A fitted model's guesses for materials that may not exist

compound; functional; remark; static dielectric constant
amorphous Hf50La41Te6In3 oxide; ML-DFT (r2SCAN); a learned potential made the glass; 21.4
amorphous Al₀.₄₇Si₀.₂₂La₀.₁₇Y₀.₁₄O₁.₆₁; ML-DFT (r2SCAN); a learned potential made the glass; 11.3
amorphous AlGeBHfOxNy (Al:Ge:B:Hf = 50:27:14:9, O:N = 91:9); ML-DFT (r2SCAN); a learned potential made the glass; 9.0
amorphous As₀.₁₉Se₀.₅₁S₀.₃; ML-DFT (r2SCAN); a learned potential made the glass; 8.0
amorphous Ge33Te36Se31; ML-DFT (r2SCAN); a learned potential made the glass; 16.4
amorphous In₀.₄Ge₀.₃₃Zn₀.₂₇O₁.₅₃; ML-DFT (r2SCAN); a learned potential made the glass; 12.8
amorphous Si₀.₂₄Te₀.₃Se₀.₄₆; ML-DFT (r2SCAN); a learned potential made the glass; 9.0
amorphous Te64La36 oxide; ML-DFT (r2SCAN); a learned potential made the glass; 17.8
amorphous Hf₀.₄₉Zn₀.₃₁Sr₀.₁₂Ta₀.₀₈O₁.₆₁; ML-DFT (r2SCAN); a learned potential made the glass; 17.3
amorphous Si87W13 oxynitride with 52% N; ML-DFT (r2SCAN); a learned potential made the glass; 7.5
amorphous 44.9Bi2O3–55.1BaO (mol%); ML-DFT (r2SCAN); a learned potential made the glass; 17.0
amorphous Zn₀.₆₈Ga₀.₃₂O₁.₁₆; ML-DFT (r2SCAN); a learned potential made the glass; 12.0
amorphous Si89Al6Ta5 oxynitride with 30% N; ML-DFT (r2SCAN); a learned potential made the glass; 5.79
amorphous Al₀.₁₉C₀.₅₅H₀.₂₆ (density 2.100 g/cm³); ML-DFT (r2SCAN); a learned potential made the glass; 10.3
amorphous Zn₀.₆₈Sn₀.₂₈Ga₀.₀₄O₁.₃; ML-DFT (r2SCAN); a learned potential made the glass; 14.0
amorphous Zn₀.₆₁Al₀.₂₈In₀.₁₁O₁.₁₉₅; ML-DFT (r2SCAN); a learned potential made the glass; 11.5